Machine-learning estimates, not calculations

film of ScPdSb (100) on SrTiO3 (100) by surrogate r2SCAN+rVV10 -> work of separation 1.22 J/m²
film of Al4C3 (0001) on K3Sb (0001) by surrogate r2SCAN+rVV10 -> work of separation 0.45 J/m²
P4/mmm PdHg(111) on P31c Si3N4(10-10) by surrogate r2SCAN+rVV10 (remark: this method failed a lab check: work of separation) -> work of separation 1.85 J/m²
film of HfRu (100) on Pd3Te2 (110) by surrogate r2SCAN+rVV10 -> work of separation 4.17 J/m²
film of LuPd (100) on Li2AgSb (110) by surrogate r2SCAN+rVV10 (remark: this method failed a lab check: work of separation) -> work of separation 1.88 J/m²
Pm-3m HoMg(110) on I-4 Ni3P(100) by surrogate r2SCAN+rVV10 -> work of separation 3.37 J/m²
film of ScPd3 (110) on Ba3As14 (010) by surrogate r2SCAN+rVV10 (remark: this method failed a lab check: work of separation) -> work of separation 1.93 J/m²
film of Ba2HfS4 (001) on Ar (100) by surrogate r2SCAN+rVV10 -> work of separation 0.09 J/m²
film of BiO2 (11-1) on MgWO4 (010) by surrogate r2SCAN+rVV10 -> work of separation 0.54 J/m²
film of CoAl (100) on YCu5 (10-10) by surrogate r2SCAN+rVV10 -> work of separation 4.09 J/m²
La(111) on MoB(112) (α-MoB structure) by surrogate r2SCAN+rVV10 (remark: this method has passed no lab check, and failed one on pairs that react) -> work of separation 3.14 J/m²
Pm-3n Nb3Au(100) on Fm-3m Co(110) by surrogate r2SCAN+rVV10 -> work of separation 4.28 J/m²
film of Co2MnSn (100) on Ni3Se2 (10-11) by surrogate r2SCAN+rVV10 -> work of separation 2.82 J/m²
Zn (0001) deposited on Sr-terminated SrSnO3 (010) by surrogate r2SCAN+rVV10 (remark: this method failed a lab check: a work of adhesion's change between two substrates) -> work of separation 0.91 J/m²
film of PtSb (10-11) on V3B4 (110) by surrogate r2SCAN+rVV10 -> work of separation 3.28 J/m²
film of CuMnAs (001) on NdSe2 (100) by surrogate r2SCAN+rVV10 (remark: this method failed a lab check: work of separation) -> work of separation 1.5 J/m²
Y(0001) on NbB(010) (CrB structure) by surrogate r2SCAN+rVV10 (remark: this method has passed no lab check, and failed one on pairs that react) -> work of separation 3.35 J/m²
NiAl (110) deposited on MgCO3 (10−14) by surrogate r2SCAN+rVV10 (remark: this method failed a lab check: a work of adhesion's change between two substrates) -> work of separation 0.48 J/m²
film of K2S3 (010) on TiS3 (001) by surrogate r2SCAN+rVV10 -> work of separation 0.43 J/m²
R-3m Bi(01-12) on Fm-3m Mg2Si(110) by surrogate r2SCAN+rVV10 (remark: this method failed a lab check: work of separation) -> work of separation 0.96 J/m²
P-62m TaN(10-11) on Fd-3m Bi2Ru2O7(100) by surrogate r2SCAN+rVV10 -> work of separation 2.35 J/m²
film of KLaTe2 (01-12) on ScPO4 (110) by surrogate r2SCAN+rVV10 -> work of separation 0.64 J/m²
film of Sc3InN (111) on Ru (0001) by surrogate r2SCAN+rVV10 -> work of separation 4.32 J/m²
film of Sr2NI (0001) on TlInSe2 (100) by surrogate r2SCAN+rVV10 -> work of separation 0.56 J/m²